Predictions of a model fitted to DFT.

ML-r2SCAN+rVV10 run on C6H16N2S4Cr (P-1) finished: effective mass of a hole (m*h) = 11.6 m₀
ML-r2SCAN+rVV10 with HSE06 band edges run on SrNiF6(11-20) with a ZrS(001) overlayer (remark: this method failed a lab check) finished: n-type Schottky barrier height = 0.45 eV
ML-r2SCAN+rVV10 run on monolayer SnS2 on Bi(01-12) finished: unrelaxed work of separation W_sep = 0.34 J/m^2
ML-r2SCAN run on crystalline Ta3NbC4 gate electrode on SiO2 (remark: a learned potential made the glass; this method failed a lab check) finished: eWF = 3.99 eV
ML-r2SCAN+rVV10 with HSE06 band edges run on monolayer GaTe on Ta(111) (remark: this method failed a lab check) finished: n-type Schottky barrier height = 1.22 eV
ML-r2SCAN run on CsInSn2Se6 (Cc), (110) slab finished: specific surface energy = 0.17 J/m^2
ML-r2SCAN run on scandium dioxide (ScO2) (C2/m) finished: ε∞ (r2SCAN) = 4.41
ML-r2SCAN run on a-Fe74Y12Si6B8 (at.%) (remark: a learned potential made the glass) finished: formation energy E_f = 0.03 eV atom⁻¹
ML-r2SCAN+rVV10 run on NpBiSbSe3Br3 (P-1) finished: CBM effective mass = 1.36 m₀
ML-r2SCAN run on film of CoSi2 on AlGaAs2(110) finished: areal energy density of the interface = 1.51 J/m^2
ML-r2SCAN+rVV10 run on O20H26N4 (P-1) finished: estimated VBM–CBM gap = 3.24 eV
ML-r2SCAN run on Rb4Cu3Ag6Ru2F25 (Pmm2) finished: plasma energy = 0.42 eV